Calculated results with some random noise added

Crystal  Space group  Case  Method  Remark  Result
ZnO  P63mc  Si migration by the interstitial mechanism, wurtzite, charge +4  approximate r2SCAN  -  migration energy barrier Em parallel to the (0 0 1) plane 2.39 eV
Si  Fd-3m  Ge migration by the vacancy mechanism, diamond-cubic, on Si's site, paired with a vacancy of Si, charge 0  approximate HSE06  -  3D migration energy barrier Em 0.39 eV
ordered zinc-blende InGaAs₂  P-4m2  Cu diffusing interstitially, +1 charge state  approximate HSE06  The lowest form's or the saddle's largest moves, in the smaller cell and then in HSE06, add up to over 0.8 Å, so HSE06's value is less sure  migration energy barrier Em parallel to the (0 0 1) plane 0.72 eV
HfO2  Pca21  Cr migration by the interstitial mechanism, polar orthorhombic, charge 0, unpaired electrons: 2  approximate r2SCAN  If the spin changes on the way, to 4 unpaired electrons, the barrier in r2SCAN could be as low as 1.75 eV; If the spin changes on the way, to 4 unpaired electrons, the barrier in HSE06 could be as low as 1.60 eV  barrier to migration in the [0 0 1] direction 1.69 eV
rhombohedral YOF  R-3m  Mo diffusing interstitially, +2 charge state  approximate r2SCAN  In r2SCAN the search met a form with two or more host atoms on other elements' sites, 3.9 eV under the path's top; The program warned of excitonic_instability at the lowest form or on the highest hop, so an electronic state may not be the lowest  migration energy barrier Em parallel to the (0 0 1) plane 5.49 eV
fcc Rh  Fm-3m  Re–vacancy pair moving on the Rh sublattice  approximate r2SCAN  -  3D migration energy barrier Em 2.68 eV
YF3  Pnma  P migration by the interstitial mechanism, orthorhombic, charge -1  approximate r2SCAN  -  barrier to migration in the [0 1 0] direction 1.59 eV
zinc-blende GaSb  F-43m  W diffusing interstitially, neutral  approximate r2SCAN  At the highest saddle the closed shell isn't the lowest electronic state; If the spin changes on the way, to 2 unpaired electrons, the barrier in r2SCAN in the smaller cell could be as low as 1.24 eV; In r2SCAN, in the smaller cell, this record's own spin lies at only 1.50 eV at the highest saddle of the path with 2 unpaired electrons; If the spin changes on the way, to 4 unpaired electrons, the barrier in HSE06 could be as low as 1.10 eV  3D migration energy barrier Em 1.62 eV